Surrogate-model predictions

## ZrGeO$_{4}$(112) (I4$_{1}$/a) on Ag$_{3}$PS$_{4}$(100) (Pmn2$_{1}$)
ML-predicted r2SCAN+rVV10 results
work of separation: 0.8 J/m^2

## Mo$_{5}$Si$_{3}$(110) (I4/mcm) on TiSi$_{2}$(010) (Cmcm)
ML-predicted r2SCAN+rVV10 results
work of separation: 4 J/m^2

## X2 oxyorthosilicate-structured Y$_{2}$SiO$_{5}$(001)/RuAl(110) interface
ML-predicted r2SCAN+rVV10 results
remark: this method failed a lab check: a work of adhesion's change between two substrates
work of separation: 1.1 J/m^2

## P-3m1 Co2AlSi2(0001) on P63/mmc Co(0001)
ML-predicted r2SCAN+rVV10 results
work of separation: 3.8 J/m^2

## CuS$_{2}$(100) (Pa$\bar{3}$) on WSi$_{2}$(001) (I4/mmm)
ML-predicted r2SCAN+rVV10 results
work of separation: 1.7 J/m^2

## Rh(111) (Fm$\bar{3}$m) on Sr$_{2}$NI(0001) (R$\bar{3}$m)
ML-predicted r2SCAN+rVV10 results
remark: this method failed a lab check: work of separation
work of separation: 0.5 J/m^2

## W(111) (Im$\bar{3}$m) on KH(110) (Fm$\bar{3}$m)
ML-predicted r2SCAN+rVV10 results
remark: this method failed a lab check: work of separation
work of separation: 1.4 J/m^2

## VNi$_{3}$(112) (I4/mmm) on Os(0001) (P6$_{3}$/mmc)
ML-predicted r2SCAN+rVV10 results
work of separation: 5.6 J/m^2

## SiC(100) (F$\bar{4}$3m) on InGaSb$_{2}$(001) (P$\bar{4}$m2) [zincblende (100)]
ML-predicted r2SCAN+rVV10 results
work of separation: 2.6 J/m^2

## 4H SiC(0001)B on P63/mmc Na3Sb(0001)
ML-predicted r2SCAN+rVV10 results
work of separation: 1.4 J/m^2

## CdAs$_{2}$O$_{6}$(10$\bar{1}$0) (P$\bar{3}$1m) on ZrO$_{2}$(001) (P4$_{2}$/nmc)
ML-predicted r2SCAN+rVV10 results
work of separation: 2.5 J/m^2

## P2/c ScNbO4(110) on P42/nmc ZrO2(001)
ML-predicted r2SCAN+rVV10 results
work of separation: 1.8 J/m^2

## Pd$_{2}$Si(11$\bar{2}$1) (P$\bar{6}$2m) on Dy(10$\bar{1}$0) (P6$_{3}$/mmc)
ML-predicted r2SCAN+rVV10 results
work of separation: 3.2 J/m^2

## rock salt-structured VC(110)/Pt(001) interface
ML-predicted r2SCAN+rVV10 results
remark: this method has passed no lab check, and failed one on pairs that react
work of separation: 4.7 J/m^2

## Nb$_{3}$Si$_{2}$(111) (P4/mbm) on FeP$_{2}$(001) (Pnnm)
ML-predicted r2SCAN+rVV10 results
remark: this method failed a lab check: work of separation
work of separation: 4.2 J/m^2

## Ti$_{3}$AlC(100) (Pm$\bar{3}$m) on NbP(101) (I4$_{1}$md)
ML-predicted r2SCAN+rVV10 results
work of separation: 3.4 J/m^2